Surrogate-model predictions

Within ML-HSE06, O substituting for C paired with Sc replacing a C atom in 4H-SiC (remark: shallow levels aren't counted) is found to have a transition level above valence band (+2/+1) of 0.81 eV.
Substitutional In on the Hf sublattice next to a Sr_Hf substitution in polar orthorhombic HfO2 was studied in surrogate HSE06 (remark: shallow levels aren't counted), where its transition level below conduction band (+1/0) equals 5.52 eV.